Surrogate-model predictions for real and hypothetical materials:

We ran ML-r2SCAN+rVV10 on Ti₂HfC₃ in C2/m and found that its formation enthalpy is -1.01 eV atom⁻¹.

We ran ML-HSE06 hybrid DFT on CuBiFrCl₆ in C2 and found that its predicted Eg is 2.69 eV.

When SnIrScMo in F-43m is calculated with ML-r2SCAN meta-GGA, the bulk modulus is 180 GPa.

When C₆H₈N₂O₄S in P2₁/m is calculated with ML-r2SCAN+rVV10, the average electron effective mass is 4.8 m_e.

When As₂TeSe₂ in Pmn2₁ is calculated with ML-r2SCAN meta-GGA, the formation enthalpy is -0.05 eV atom⁻¹.

We ran ML-r2SCAN and r2SCAN+rVV10 on GePS₄ in P-1 and found that its low-frequency dielectric constant is 6.40.

When the (331) surface of Ti4Re2TcNi in Fm-3m is calculated with ML-r2SCAN meta-GGA, the vacuum work function is 4.19 eV.

When Li6NbGaPo4P2S8 in P-4 is calculated with ML-r2SCAN+rVV10, the shear modulus of elasticity is 14.0 GPa.